Machine-learning estimates, not calculations

Calculations on Pb(001) on HfO2(111) (baddeleyite structure) with surrogate r2SCAN+rVV10 (remark: this method failed a lab check: a work of adhesion's change between two substrates) yield a work of separation of 0.45 J/m².
Calculations on trigonal PtSe2(0001)/hexagonal Zr(10-10) with surrogate r2SCAN+rVV10 yield a work of separation of 2.44 J/m².
With surrogate r2SCAN+rVV10, we obtain for orthorhombic Ta3S2(010)/cubic GaP(110) (remark: this method failed a lab check: work of separation) a work of separation of 0.27 J/m².
Calculations on Pm-3n Mo3Ga(100) on I4/mmm HfH2(112) with surrogate r2SCAN+rVV10 yield a work of separation of 4.22 J/m².
Calculations on Fm-3m ThN(111) on Fm-3m HoTe(100) with surrogate r2SCAN+rVV10 yield a work of separation of 1.68 J/m².
Calculations on hexagonal TiB2(10-12)/tetragonal TiAl(110) with surrogate r2SCAN+rVV10 yield a work of separation of 3.85 J/m².
Calculations on cubic Fe3Al(100)/hexagonal ScB2(11-20) with surrogate r2SCAN+rVV10 yield a work of separation of 4.36 J/m².
With surrogate r2SCAN+rVV10, we obtain for orthorhombic Zr2Se(100)/orthorhombic ZrGe2(010) a work of separation of 2.43 J/m².
With surrogate r2SCAN+rVV10, we obtain for tetragonal IrO2(100)/tetragonal TaRu(101) a work of separation of 5.13 J/m².
Calculations on hexagonal Ti3Al(0001)/cubic NaCl(110) with surrogate r2SCAN+rVV10 (remark: this method failed a lab check: work of separation) yield a work of separation of 0.77 J/m².
Calculations on trigonal PtSe2(0001)/cubic VIr3(110) with surrogate r2SCAN+rVV10 yield a work of separation of 1.99 J/m².
Calculations on P-421c Pd4S(110) on P-3m1 SrMg2Sb2(10-11) with surrogate r2SCAN+rVV10 (remark: this method failed a lab check: work of separation) yield a work of separation of 2.09 J/m².
Calculations on rhombohedral In6WO12(0001)/cubic Li3Sb(111) with surrogate r2SCAN+rVV10 yield a work of separation of 1.14 J/m².
With surrogate r2SCAN+rVV10, we obtain for cubic BaS(100)/cubic InSb(100) a work of separation of 0.61 J/m².
With surrogate r2SCAN+rVV10, we obtain for R-3m NaHoS2(10-14) on Fm-3m KF(100) a work of separation of 0.44 J/m².
Calculations on tetragonal TeO2(100)/cubic PbTe(111) with surrogate r2SCAN+rVV10 yield a work of separation of 0.8 J/m².
With surrogate r2SCAN+rVV10, we obtain for cubic Co2MnAl(110)/tetragonal SnO2(110) (remark: this method failed a lab check: work of separation) a work of separation of 2.05 J/m².
Calculations on tetragonal CoPt(100)/hexagonal Ru(0001) with surrogate r2SCAN+rVV10 yield a work of separation of 4.45 J/m².
Calculations on cubic Co2MnAl(111)/tetragonal BaNb4O6(001) with surrogate r2SCAN+rVV10 yield a work of separation of 2.4 J/m².
Calculations on P-6m2 WC(11-20) on I41md TaP(101) with surrogate r2SCAN+rVV10 yield a work of separation of 3.81 J/m².
With surrogate r2SCAN+rVV10, we obtain for Fm-3m Rh(100) on Fd-3m PrPt2(110) a work of separation of 4.21 J/m².
Calculations on orthorhombic BeAl2O4(101)/orthorhombic Ge2ON2(110) with surrogate r2SCAN+rVV10 yield a work of separation of 2.39 J/m².
With surrogate r2SCAN+rVV10, we obtain for tetragonal TiGa3(101)/trigonal Pr2O3(0001) (remark: this method failed a lab check: work of separation) a work of separation of 1.39 J/m².
Calculations on cubic Fe3Al(110)/rhombohedral SrCN2(01-12) with surrogate r2SCAN+rVV10 (remark: this method failed a lab check: work of separation) yield a work of separation of 1.1 J/m².
With surrogate r2SCAN+rVV10, we obtain for tetragonal TiAl(001)/orthorhombic NiFe2O4(100) [spinel (110)] (remark: this method failed a lab check: work of separation) a work of separation of 3.88 J/m².
Calculations on cubic Fe(110)/cubic KBr(100) with surrogate r2SCAN+rVV10 (remark: this method failed a lab check: work of separation) yield a work of separation of 0.31 J/m².
Calculations on cubic Cu3Au(100)/trigonal CaMg2As2(0001) with surrogate r2SCAN+rVV10 (remark: this method failed a lab check: work of separation) yield a work of separation of 1.64 J/m².
Calculations on P63/mcm Sc5Ge3(0001) on P63/mmc NiSb(10-10) with surrogate r2SCAN+rVV10 yield a work of separation of 2.29 J/m².
Calculations on cubic CuAu3(100)/hexagonal Ru(0001) with surrogate r2SCAN+rVV10 yield a work of separation of 3.59 J/m².
Calculations on tetragonal HfH2(101)/orthorhombic Cs2S3(110) with surrogate r2SCAN+rVV10 (remark: this method failed a lab check: work of separation) yield a work of separation of 0.37 J/m².
With surrogate r2SCAN+rVV10, we obtain for cubic Cu2O(111)/tetragonal Ba2OTe(001) a work of separation of 0.99 J/m².
Calculations on hexagonal Ti2AlN(10-10)/monoclinic Bi2O3(010) with surrogate r2SCAN+rVV10 (remark: this method failed a lab check: work of separation) yield a work of separation of 1.07 J/m².